A fitted model's guesses for materials that may not exist (not calculations).

ML-r2SCAN meta-GGA run on Ni2AuHg (space group P4/mmm), (111) surface finished: work function = 4.74 eV